Estimated by a model fitted to DFT

[ML-estimated r2SCAN+rVV10] Fdd2 Sr₃P₄ (010) grown on F-43m SiGe (110): separation work = 1.23 J m-2
[ML-estimated r2SCAN+rVV10] Fm-3m ThSe (100) grown on P-6m2 WC (11-20): separation work = 2.77 J m-2
[ML-estimated r2SCAN+rVV10] Fd-3m LiGa(111) on Ccce AuSn4(001): separation work = 1.23 J m-2
[ML-estimated r2SCAN+rVV10] Pm-3m ErMg (100) grown on Pnma NiGe (001): separation work = 3.37 J m-2
[ML-estimated r2SCAN+rVV10] P6₃/mmc AuSn (10-10) grown on Fm-3m Pd (110): separation work = 3.26 J m-2
[ML-estimated r2SCAN+rVV10] P6₃/mmc MoS₂ (0001) grown on R-3m Sb₂Te₃ (0001): separation work = 0.27 J m-2
[ML-estimated r2SCAN+rVV10] Na (110) on a Si-terminated W₅Si₃ (110) substrate (remark: this method has passed no lab check, and failed one on pairs that react): ideal work of separation (W_sep) = 1.29 J m-2
[ML-estimated r2SCAN+rVV10] P6/mmm ZrB2(0001) on P4/mmm CoPt(001): separation work = 5.58 J m-2
[ML-estimated r2SCAN+rVV10] I4/mmm TiAl3(101) on P63/mmc MoTe2(0001) (remark: this method failed a lab check: work of separation): separation work = 0.83 J m-2
[ML-estimated r2SCAN+rVV10] I4/mcm Ta5Ge3(110) on P6/mmm BaAg5(0001): separation work = 2.51 J m-2
[ML-estimated r2SCAN+rVV10] I4/mcm Ta₂B (211) grown on Pnnm CrB₄ (001): separation work = 4.9 J m-2
[ML-estimated r2SCAN+rVV10] I-42d CaGeN2(001) on Pm-3m SrMnO3(100): separation work = 3.22 J m-2
[ML-estimated r2SCAN+rVV10] Fm-3m Ir (100) grown on P6/mmm YCo₅ (10-10): separation work = 5.19 J m-2
[ML-estimated r2SCAN+rVV10] I4/mmm TaNi2(110) on Pm-3m LaCd(110): separation work = 2.92 J m-2
[ML-estimated r2SCAN+rVV10] Fm-3m HfO₂ (110) grown on I-42d CuBSe₂ (101): separation work = 0.97 J m-2
[ML-estimated r2SCAN+rVV10] I4/mmm TiAl3(101) on I4/mcm Ta5Si3(110): separation work = 4.57 J m-2
[ML-estimated r2SCAN+rVV10] Fm-3m LaBi(100) on Im-3m Mo(110): separation work = 2.27 J m-2
[ML-estimated r2SCAN+rVV10] Pm-3m Ni₃Si (111) grown on Cmc2₁ Si₂N₂O (010) (remark: this method failed a lab check: work of separation): separation work = 2.38 J m-2
[ML-estimated r2SCAN+rVV10] P6₃/mmc Ru (10-10) grown on Immm Li₂PdO₂ (011) (remark: this method failed a lab check: work of separation): separation work = 1.49 J m-2
[ML-estimated r2SCAN+rVV10] Sc (0001) on a Li-terminated LiAlO₂ (101) substrate (remark: this method failed a lab check: a work of adhesion's change between two substrates): ideal work of separation (W_sep) = 1.26 J m-2
[ML-estimated r2SCAN+rVV10] C2/m CuAl(001) on Fm-3m Co2FeAl(111): separation work = 3.93 J m-2
[ML-estimated r2SCAN+rVV10] P2₁2₁2 Pd₇Se₄ (010) grown on P4/nmm Ba₂OTe (001) (remark: this method failed a lab check: work of separation): separation work = 1.01 J m-2
[ML-estimated r2SCAN+rVV10] Im-3m V (110) grown on Pm-3m Sc₃InN (100): separation work = 3.14 J m-2
[ML-estimated r2SCAN+rVV10] P4/nmm LaCuOS(101) on R-3c AlF3(0001): separation work = 1.23 J m-2